{"formula": "V(110) on Zr-ended ZrB2(0001) (aluminium diboride structure)", "xc": "ML-r2SCAN+rVV10", "remark": "this method failed a lab check", "separation work [J m-2]": 4.5}
{"formula": "Pb(111)/NiSi(111) (MnP type)", "xc": "ML-r2SCAN+rVV10", "remark": "this method failed a lab check", "separation work [J m-2]": 1.5}
{"formula": "Au(001)/ZrSi(111) (FeB type)", "xc": "ML-r2SCAN+rVV10", "remark": "this method failed a lab check", "separation work [J m-2]": 2.8}
{"formula": "Rh(001)/BaWO4(101) (scheelite type)", "xc": "ML-r2SCAN+rVV10", "remark": "this method failed a lab check", "separation work [J m-2]": 0.8}
{"formula": "Ni(001) on C-ended W2C(110) (ζ-Fe2N structure)", "xc": "ML-r2SCAN+rVV10", "remark": "this method failed a lab check", "separation work [J m-2]": 3.9}
{"formula": "Fe(110) on HfO2(001) (tetragonal zirconia structure)", "xc": "ML-r2SCAN+rVV10", "remark": "this method failed a lab check", "separation work [J m-2]": 1.8}
{"formula": "CuPd(110)/MoN(10−10) (δ-MoN type)", "xc": "ML-r2SCAN+rVV10", "remark": "this method failed a lab check", "separation work [J m-2]": 2.6}
{"formula": "Ta(110)/TaSi2(11−21) (C40 type)", "xc": "ML-r2SCAN+rVV10", "remark": "this method failed a lab check", "separation work [J m-2]": 4.5}
{"formula": "Zn(0001)/Y-terminated YB2(11−21) (aluminium diboride type)", "xc": "ML-r2SCAN+rVV10", "remark": "this method failed a lab check", "separation work [J m-2]": 2.0}
{"formula": "CuAu(101)/Sc2Si2O7(111) (thortveitite type)", "xc": "ML-r2SCAN+rVV10", "remark": "this method failed a lab check", "separation work [J m-2]": 0.7}
{"formula": "Pt(111)/CoSi(110) (FeSi type)", "xc": "ML-r2SCAN+rVV10", "remark": "this method failed a lab check", "separation work [J m-2]": 3.9}
{"formula": "W(110) on YB2(10−11) (aluminium diboride structure)", "xc": "ML-r2SCAN+rVV10", "remark": "this method failed a lab check", "separation work [J m-2]": 3.7}
{"formula": "Os(0001)/Sr2TiO4(001) (K2NiF4 type)", "xc": "ML-r2SCAN+rVV10", "remark": "this method failed a lab check", "separation work [J m-2]": 1.0}
{"formula": "Ag(111)/Sn-terminated Zr2SnC(0001) (211 MAX type)", "xc": "ML-r2SCAN+rVV10", "remark": "this method failed a lab check", "separation work [J m-2]": 2.0}
{"formula": "Be(0001)/Al-terminated Ti2AlN(0001) (211 MAX type)", "xc": "ML-r2SCAN+rVV10", "remark": "this method failed a lab check", "separation work [J m-2]": 2.8}
{"formula": "Be(0001)/GeO2(100) (rutile structure)", "xc": "ML-r2SCAN+rVV10", "remark": "this method failed a lab check", "separation work [J m-2]": 2.0}
{"formula": "Cu3Au(111)/PdCoO2(01−12) (delafossite type)", "xc": "ML-r2SCAN+rVV10", "remark": "this method failed a lab check", "separation work [J m-2]": 1.9}
{"formula": "Ta(110) on PtCoO2(01−12) (delafossite structure)", "xc": "ML-r2SCAN+rVV10", "remark": "this method failed a lab check", "separation work [J m-2]": 4.2}
{"formula": "CoAl(110)/WB(112) (α-MoB type)", "xc": "ML-r2SCAN+rVV10", "remark": "this method failed a lab check", "separation work [J m-2]": 4.0}
{"formula": "CoAl(110)/LaInO3(001) (orthorhombic perovskite type)", "xc": "ML-r2SCAN+rVV10", "remark": "this method failed a lab check", "separation work [J m-2]": 2.1}
{"formula": "Au(001)/CaO(001) (rock salt type)", "xc": "ML-r2SCAN+rVV10", "remark": "this method failed a lab check", "separation work [J m-2]": 0.9}
{"formula": "AgMg(110)/BaO(110) (rock salt type)", "xc": "ML-r2SCAN+rVV10", "remark": "this method failed a lab check", "separation work [J m-2]": 1.1}
{"formula": "TiN(001)/CaO(001) (rock salt type)", "xc": "ML-r2SCAN+rVV10", "remark": "this method failed a lab check", "separation work [J m-2]": 0.6}
{"formula": "W(110)/CaTiO3(001) (orthorhombic perovskite type)", "xc": "ML-r2SCAN+rVV10", "remark": "this method failed a lab check", "separation work [J m-2]": 2.0}
{"formula": "AgMg(110) on YTaO4(−111) (M′-fergusonite structure)", "xc": "ML-r2SCAN+rVV10", "remark": "this method failed a lab check", "separation work [J m-2]": 0.9}
{"formula": "Zr(0001) on ZrSi(210) (FeB structure)", "xc": "ML-r2SCAN+rVV10", "remark": "this method failed a lab check", "separation work [J m-2]": 3.4}
{"formula": "AgMg(110)/LiF(110) (rock salt type)", "xc": "ML-r2SCAN+rVV10", "remark": "this method failed a lab check", "separation work [J m-2]": 0.6}
{"formula": "Rh(001)/VN(001) (rock salt type)", "xc": "ML-r2SCAN+rVV10", "remark": "this method failed a lab check", "separation work [J m-2]": 3.0}
{"formula": "Ag(001)/Si-terminated RuSi(111) (caesium chloride type)", "xc": "ML-r2SCAN+rVV10", "remark": "this method failed a lab check", "separation work [J m-2]": 2.2}
{"formula": "Sn(100)/TiAl-terminated Ti3AlN(001) (antiperovskite type)", "xc": "ML-r2SCAN+rVV10", "remark": "this method failed a lab check", "separation work [J m-2]": 2.1}
{"formula": "Au(111)/Co-terminated CoSi(111) (FeSi type)", "xc": "ML-r2SCAN+rVV10", "remark": "this method failed a lab check", "separation work [J m-2]": 2.5}
{"formula": "Al(111)/PtCoO2(11−20) (delafossite type)", "xc": "ML-r2SCAN+rVV10", "remark": "this method failed a lab check", "separation work [J m-2]": 3.1}